Rough figures, taken from calculations and perturbed at random

approximate HSE06 run on wurtzite GaN, Al_Ga–Liᵢ complex finished: binding energy (positive if they attract) (between neutral defects) = 0 eV
approximate HSE06 run on ordered Hf₀.₅Zr₀.₅O₂ (space group Pc), La_Hf–Hᵢ complex, ordered alloy structure finished: transition level above valence band (+1/0) = 0.83 eV
approximate HSE06 run on HfO₂ (space group P2₁/c), hydrogen hopping between interstitial positions, monoclinic, +1 charge state finished: migration barrier (within the (1 0 0) plane) = 0.58 eV
approximate HSE06 run on ZnO (space group P6₃mc), tin hopping between interstitial positions, wurtzite, +4 charge state (remark: r2SCAN's barrier changed by +0.32 eV from the smaller supercell to the larger, so it may not be converged in the cell's size; In r2SCAN another form that isn't compact lies up to 0.3 eV below the one that the barrier counts from) finished: migration barrier (within the (0 0 1) plane) = 1.77 eV
approximate r2SCAN run on HfSiO₄ (space group I4₁/amd), bromine hopping between interstitial positions, zircon-type, -1 charge state (remark: In r2SCAN a form with the displaced host atom further from the guest, or the host further rearranged, lies up to 1.1 eV below the lowest compact form) finished: migration barrier (along [0 0 1]) = 0.5 eV
approximate HSE06 run on 4H-SiC, B_C–Cᵢ complex (remark: B_C–C_i(+3) has rearranged away from the named sites; B_C–C_i(+2) has rearranged away from the named sites) finished: transition level below conduction band (+3/+2) = 2.34 eV
approximate HSE06 run on low quartz (SiO₂), Mg_Si–Mg_Si complex (remark: Mg_Si–Mg_Si can rearrange into a lower defect; the host may rearrange around Mg_Si(0)) finished: binding energy (positive if they attract) (Mg_Si(0) + Mg_Si(0) → Mg_Si–Mg_Si(0)) = 4.29 eV
approximate HSE06 run on ordered In₀.₅Ga₀.₅As (space group P-4m2), calcium hopping between interstitial positions, ordered zinc-blende, +2 charge state finished: migration barrier (within the (0 0 1) plane) = 1.58 eV
approximate r2SCAN run on ZrO₂ (space group P2₁/c), arsenic hopping between interstitial positions, monoclinic, +5 charge state finished: migration barrier (along [1 0 1]) = 2.57 eV
approximate HSE06 run on diamond cubic Si (space group Fd-3m), Te_Si–Te_Si complex finished: transition level above valence band (+1/0) = 1.06 eV
approximate HSE06 run on β-Ga2O3 (space group C2/m), interstitial O next to interstitial O (remark: O_i–O_i(-4) may not be converged) finished: binding energy (positive if they attract) (O_i(-2) + O_i(-2) → O_i–O_i(-4)) = -0.27 eV
approximate HSE06 run on Al₂O₃ (space group C2/m), diffusion of the Sc_Al-V_Al complex, θ-phase, -3 charge state finished: migration barrier (along [0 1 0]) = 2.84 eV
approximate HSE06 run on beta-Si₃N₄ (space group P6₃/m), C_N–Hf_Si complex finished: binding energy (positive if they attract) (C_N(-1) + Hf_Si(0) → C_N–Hf_Si(-1)) = -0.39 eV
approximate HSE06 run on bixbyite In₂O₃ (space group Ia-3), W_In–Oᵢ complex finished: binding energy (positive if they attract) (between neutral defects) = 3.59 eV
approximate HSE06 run on C (space group Fd-3m), Al_C–P_C complex finished: binding energy (positive if they attract) (Fermi level at the conduction band's bottom) = -1.11 eV
approximate HSE06 run on LaAlO₃ (space group R-3c), bromine hopping between interstitial positions, rhombohedral, -1 charge state finished: migration barrier (in all three dimensions) = 1.54 eV